A fitted model's guesses for known or invented materials (not calculations):

Ca2Hf3Zn4N8 (Pnma) by ML-r2SCAN => electronic contribution to the dielectric constant 7.30
Nd3SbO3 (C2/m, monoclinic) by ML-r2SCAN => electronic contribution to the dielectric constant 8.4
SiTe3AsSe4 (P3221) by ML-r2SCAN => high-frequency dielectric constant ε_∞ (r2SCAN) 9.2
SrSi(PO4)2 (C2/m) by ML-r2SCAN => electronic contribution to the dielectric constant 2.71
Rb2AuVS4 (Fddd, orthorhombic) by ML-r²SCAN and r²SCAN+rVV10 => electronic contribution to the dielectric constant 4.77
Na3LiTe2 (Ibam, orthorhombic) by ML-r2SCAN => high-frequency dielectric constant ε_∞ (r2SCAN) 4.20
Sr6Sb2O11 (P1, triclinic) by ML-r2SCAN => electronic contribution to the dielectric constant 3.44
La4SbO4I (P4/mmm, tetragonal) by ML-HSE06 => electronic contribution to the dielectric constant 6.55
Na2BeCl4 (Pnma, orthorhombic) by ML-r²SCAN+U and HSE06 => electronic contribution to the dielectric constant 2.40
Ca2Cd2B2V4O16(OH)2·4H2O (P-1, triclinic) by ML-HSE06 => electronic contribution to the dielectric constant 3.12
Ca4RaSn5O15 (P4/mmm) by ML-HSE06 => electronic contribution to the dielectric constant 3.74
GeO (P63mc, hexagonal) by ML-HSEsol => electronic contribution to the dielectric constant 4.79
PdSc2O4 (P-1) by ML-r2SCAN => electronic contribution to the dielectric constant 5.92
BaSr2SnO5 (Cm, monoclinic) by ML-r2SCAN => high-frequency dielectric constant ε_∞ (r2SCAN) 3.74
FrCuO (Cmcm, orthorhombic) by ML-HSE06 => electronic contribution to the dielectric constant 3.67
Mg16SnGe8Si7N32 (P1) by ML-r2SCAN => high-frequency dielectric constant ε_∞ (r2SCAN) 4.42
akdalaite (Al5O7(OH)) by ML-HSE06 => electronic contribution to the dielectric constant 2.91
VTeOF7 (Cm, monoclinic) by ML-r²SCAN and r²SCAN+rVV10 => electronic contribution to the dielectric constant 2.77
KV5Ga2Ag4O18 (C2/m, monoclinic) by ML-HSE06 => electronic contribution to the dielectric constant 4.06
NaInSb4 (C2, monoclinic) by ML-HSE06 => electronic contribution to the dielectric constant 13.2
B3(AsO4)2·2H2O (C2/c, monoclinic) by ML-r2SCAN => electronic contribution to the dielectric constant 2.69
rhombohedral YOCl by ML-HSE06 => electronic contribution to the dielectric constant 3.30
BP2N3 (Pnnm, orthorhombic) by ML-HSE06 => electronic contribution to the dielectric constant 4.65
C22H8F8 (P-1) by ML-HSE06 => electronic contribution to the dielectric constant 2.95
In2MoO6 (P42/mnm, tetragonal) by ML-HSE06 => electronic contribution to the dielectric constant 5.19
Li5Ta5WO18 (P1, triclinic) by ML-r²SCANh => electronic contribution to the dielectric constant 4.41
InMo4S8 (Pmmn, orthorhombic) by ML-r2SCAN => electronic contribution to the dielectric constant 10.8
Sc2GaCo3Sb2O12 (Imm2, orthorhombic) by ML-r²SCAN+U and HSE06 => electronic contribution to the dielectric constant 4.13
RbAuO (Ibam, orthorhombic) by ML-HSE06 => electronic contribution to the dielectric constant 3.66
YOF (P4/nmm, tetragonal) by ML-r2SCAN => electronic contribution to the dielectric constant 3.25
BaMgDy4O8 (Pmc21, orthorhombic) by ML-r2SCAN => high-frequency dielectric constant ε_∞ (r2SCAN) 4.00
C12H8N6 (P21/c, monoclinic) by ML-r2SCAN => electronic contribution to the dielectric constant 3.10